Neural-network predictions for real and hypothetical materials (not simulated directly)

| Formula | Theory | Remark | Result |
|---|---|---|---|
| Ba0.5Pb0.5Hf0.75Ge0.25O3/PbSnO3 heterostructure on a (001) PrScO3 substrate | an ML model of a dielectric-dependent hybrid + spin-orbit coupling | this method failed a lab check | valence band offset ΔE_v (positive if lower in PbSnO3) -0.05 eV |
| β-Al1.25In0.25Ga0.5O3/β-(InxGa1−x)2O3 (x = 0.125) heterostructure on a (−201) β-Al0.5Ga1.5O3 substrate | an ML model of a dielectric-dependent hybrid + spin-orbit coupling | this method failed a lab check | valence band offset ΔE_v (positive if lower in β-In0.25Ga1.75O3) -0.27 eV |